Rough figures, taken from calculations and perturbed at random

{"compound": "WS2", "space_group": "P63/mmc", "system": "N migration by the interstitial mechanism, bulk 2H, charge 0, unpaired electrons: 1", "method": "approximate DFT (r2SCAN)", "(0 0 1) in-plane migration barrier [eV]": 3.26}
{"compound": "Ag", "space_group": "Fm-3m", "system": "Mo migration by the vacancy mechanism, fcc, on Ag's site, paired with a vacancy of Ag", "method": "approximate DFT (r2SCAN)", "3D migration energy barrier E_m [eV]": 0.81}
{"compound": "orthorhombic F3Y", "system": "migration of the Pd interstitial, doubly positive, unpaired electrons: 2", "method": "approximate DFT (r2SCAN)", "remark": "If the spin changes on the way, to 0 unpaired electrons, the barrier in HSE06 could be as low as 1.63 eV", "migration energy barrier along the [0 1 0] direction [eV]": 1.96}
{"compound": "rhombohedral LiO3Ta", "system": "migration of the La interstitial, triply positive", "method": "approximate DFT (r2SCAN)", "(0 0 1) in-plane migration barrier [eV]": 4.75}
{"compound": "TeZn", "system": "migration of the Ru interstitial, net charge 0, unpaired electrons: 2", "method": "approximate DFT (r2SCAN)", "remark": "The search reached its limit of time before it had tried every likely hop, so a lower path is likelier than usual", "3D migration energy barrier E_m [eV]": 0.79}
{"compound": "Ir", "system": "migration of the He interstitial", "method": "approximate DFT (r2SCAN)", "3D migration energy barrier E_m [eV]": 0.04}
{"compound": "bixbyite In2O3", "system": "migration of the S interstitial, doubly positive", "method": "approximate DFT (r2SCAN)", "3D migration energy barrier E_m [eV]": 1.6}
{"compound": "bulk 2H-Se2W", "system": "migration of the Pd interstitial, net charge 0", "method": "approximate DFT (r2SCAN)", "(0 0 1) in-plane migration barrier [eV]": 0.96}